Estimated by a model fitted to DFT

formula  functional  remark  work of separation [J/m²]
NiAl(110)/Ti-terminated Mn5Si3-structured Ti₅Si₃(0001)  estimated r2SCAN+rVV10  this method has passed no lab check, and failed one on pairs that react  2.7
LaRh₂(110)/SrRuO₃(100) stack  estimated r2SCAN+rVV10  -  3.5